Compound & Space group & Theory & Result \\
\hline
Zn$_7$Si$_2$Ag$_3$ & Pbam & ML-DFT (r2SCAN) & elastic constant (C66) 29.7 GPa \\
Sc$_{12}$In$_{10}$Ag$_4$Au$_7$ & R$\bar{3}$ & ML-DFT (r2SCAN) & permittivity at 633 nm (ε2) 23.2 \\